Approximate values from a learned model

hexagonal IrAgS2 in P63/mmc, no. 194 by ML-r2SCAN meta-GGA => electronic permittivity 10.7
ZnGaPS in P3m1 by ML-r2SCAN meta-GGA => electronic permittivity by r2SCAN 7.22
tetragonal Ag2Te3SeO10 in P4/nmm, no. 129 by ML-r2SCAN meta-GGA => electronic permittivity 4.70
NaMnVO4 in Pnma by ML-HSE06 hybrid DFT => electronic permittivity 3.68